# Estimates from a network trained on simulations for possibly hypothetical materials (not first-principles results)

[ML-DFT (r2SCAN)] Nb₂Se₃/3C-SiC (110): interfacial energy = 2.29 J/m^2